Predictions of a model fitted to DFT for real and hypothetical materials.

With ML-r2SCAN, we obtain for NiPdCuGe [F-43m] an absorption of a small sphere in water (700 to 1350 nm) of 7.08 μm²/μm³.
With ML-r2SCAN, we obtain for Pt9Nb2Sb [P4/mmm] a density of 17.6 g/cm³.
With ML-r2SCAN, we obtain for CuAu2Mn3 [Cmmm] a permittivity at 633 nm (ε2) of 14.8.
Calculations on Gd2CaO4 [C2/m] with ML-r2SCAN and HSE06 yield a total infrared intensity of 5594 km/mol.
Calculations on Ti2Ta4Al3C3 [C2/c] with ML-r2SCAN yield a states at Fermi level of 0.313 per eV per atom.
Calculations on MgVBr4 [P2/m] with ML-HSE06 yield a predicted least direct gap of 4.28 eV.
With ML-r2SCAN, we obtain for Y4Ir3Ga [P4/mmm] a plasmonic quality −ε1/ε2 at 633 nm of 0.48.
With ML-r2SCAN, we obtain for Hf4Sc7Nb4IrC16 [Cm] an interband ε2 (2 eV) of 15.5.
With ML-r2SCAN, we obtain for Y2Ni3Ge4 [Cmce] a cohesive energy of 4.87 eV/atom.
Calculations on NaGaI4 [P21/m] with ML-r2SCAN yield a r2SCAN gap without the coupling of 2.89 eV.
Calculations on Ag6PdNi [P4/mmm] with ML-r2SCAN yield an interband ε2 (1.25 eV) of 18.0.
With ML-r2SCAN+rVV10, we obtain for SrTaBi4O4F17 [Pc] a hole density of states mass of 8.6 m_e.
Calculations on LaZn6Cu [P4/mmm] with ML-r2SCAN yield an interband ε2 (0.75 eV) of 62.
With ML-r2SCAN, we obtain for In12CuSn3 [Pmmm] a colour CIELAB (L*) of 94.7.
With ML-r2SCAN, we obtain for Zr2Sc2Co [Cc] an interband ε2 (3 eV) of 15.4.
With ML-r2SCAN, we obtain for La4RhZnAu2 [Pmmn] an interband ε2 (0.5 eV) of 75.
With ML-r2SCAN+U, we obtain for Ba(IO3)2 [P-3] a zero point energy of 58.4 meV/atom.
Calculations on Sr3Mg2Au4In2 [P-6] with ML-r2SCAN yield an interband ε2 (5 eV) of 4.36.
With ML-r2SCAN, we obtain for SrCoN3 [C2/m] a hydrostatic bulk modulus of 46 GPa.
Calculations on Ge7H11C7N2O [P2] with ML-r2SCAN+rVV10 yield a cohesive energy of 4.41 eV/atom.
With ML-r2SCAN+U, we obtain for Ir3Na2UCl9 [P-3m1] a distance to the next valence band of its spin of 0.015 eV.
Calculations on Ba2Ca2Pd3Pt [P-421m] with ML-r2SCAN yield a reflectance (633 nm) of 47.6 %.
Calculations on PrRe4Si2 [Cmmm] with ML-r2SCAN yield a universal anisotropy index of 0.34.
Calculations on YNbAl [P4/nmm] with ML-r2SCAN yield a states at the Fermi level of 0.517 per eV per atom.